ML estimates for materials that may not exist (not first-principles results)

ML-HSE06 hybrid DFT gives the (101) facet of iron diphosphide (FeP<sub>2</sub>) (space group #58) (from the bulk band edges) an ionization energy of 5.60 eV.
ML-HSE06 hybrid DFT predicts that the (1-11) facet of Ba<sub>2</sub>Fe<sub>2</sub>CoF<sub>12</sub> (barium iron cobalt fluoride) (space group #2) (from the bulk band edges) has an ionization energy of 7.66 eV.
ML-HSE06 hybrid DFT gives the (100) facet of Na<sub>3</sub>Cd<sub>2</sub>AuO<sub>6</sub> (sodium cadmium gold oxide) (space group #51) (from the bulk band edges) an ionization energy of 5.74 eV.
ML-HSE06 hybrid DFT predicts that the (001) facet of copper(II) orthovanadate (Cu<sub>3</sub>V<sub>2</sub>O<sub>8</sub>) (space group #2) (from the bulk band edges) has an ionization energy of 7.93 eV.